Estimates, from a fitted model

Columns: ML-estimated volume per atom V₀ [Å³]; ML-estimated enthalpy of formation [eV per atom]
Rb₃Ta₆SBr₁₇: 29 -1.3
Cs₃GdC₃O₉ (Ama2): 17.3 -2.2
Ni₃B₀.₂P₂O₇.₈ (Cmce): 10.5 -2.0
Ce2CdH4N5Br: 13.2 -0.79
Sb₂I₆C₃OF₁₄: 23 -1.4
Na₇ReH₅Br₂O₂ (P2₁/m): 17.0 -1.1
KTb2CuSe4: 26 -1.7
Na₂TaMoO₆: 11.7 -2.5
Ge₃W₂Se₄Cl₈O₂ (Cc): 26 -0.9
Pd₃As₄Ag₂O₁₄: 13.8 -1.0
TbGaOs: 19.0 -0.50
CuAsO₅.₅H₃.₉₆Li₀.₀₄: 9.7 -1.1
AgAsH₂F₁₀: 12.8 -1.7
Ba₃LiCe₂V₃N₁₀: 15.4 -1.3
RbBiP₂S₆: 25 -0.61
GdSi2: 18.6 -0.61